Learned estimates of DFT results for possibly hypothetical materials (not calculations):

When the β-Ga$_{2}$O$_{3}$(010)–Ni$_{2}$Ga$_{3}$ interface is calculated with ML-r2SCAN with HSE06 band edges (remark: this method failed a lab check), the barrier height Φ$_{Bn}$ is 0.79 eV.

We ran ML-r2SCAN with HSE06 band edges on the AlGaN$_{2}$(10-10)–Er interface (remark: this method failed a lab check; 4f levels left out) and found that its barrier height Φ$_{Bn}$ is 1.54 eV.

We ran ML-r2SCAN with HSE06 band edges on the diamond(001)–Ni$_{2}$B interface (remark: this method failed a lab check) and found that its barrier height Φ$_{Bn}$ is 4.52 eV.

We ran ML-r2SCAN with HSE06 band edges on the H-terminated diamond(110)–Nb interface (remark: this method failed a lab check) and found that its barrier height Φ$_{Bn}$ is 4.80 eV.

We ran ML-r2SCAN with HSE06 band edges on the c-BN(110)–Pt$_{3}$Ga interface (remark: this method failed a lab check) and found that its barrier height Φ$_{Bn}$ is 2.88 eV.

When the β-Ga$_{2}$O$_{3}$(100)–BaGe$_{6}$ interface is calculated with ML-r2SCAN with HSE06 band edges (remark: this method failed a lab check), the barrier height Φ$_{Bn}$ is 0.09 eV.

We ran ML-r2SCAN with HSE06 band edges on the ZnSe(110)–MoRh$_{3}$ interface (remark: this method failed a lab check) and found that its barrier height Φ$_{Bn}$ is 0.89 eV.

We ran ML-r2SCAN with HSE06 band edges on Pt3Sn on Ga2AsP(110) (remark: this method failed a lab check) and found that its barrier height Φ$_{Bn}$ is 1.10 eV.

We ran ML-r2SCAN with HSE06 band edges on Sc3RuC4 on ZnO(0001) (remark: this method failed a lab check) and found that its barrier height Φ$_{Bn}$ is -0.59 eV.

We ran ML-r2SCAN with HSE06 band edges on the GaAs(110)–Pt$_{3}$Si interface (remark: this method failed a lab check) and found that its barrier height Φ$_{Bn}$ is 0.68 eV.

When Ru2B3 on F-terminated diamond(111) is calculated with ML-r2SCAN with HSE06 band edges (remark: this method failed a lab check), the barrier height Φ$_{Bn}$ is 0.93 eV.

We ran ML-r2SCAN with HSE06 band edges on the CdSe(0001)–TaIr interface (remark: this method failed a lab check) and found that its barrier height Φ$_{Bn}$ is -0.40 eV.